Surrogate-model predictions

ML-estimated r²SCAN+rVV10 gives I4/mmm Gd₂BiO₂(103) on top of P-3m1 Ag₂BaS₂(0001) (remark: this method failed a lab check: work of separation) a work of separation W_sep of 0.84 J/m^2.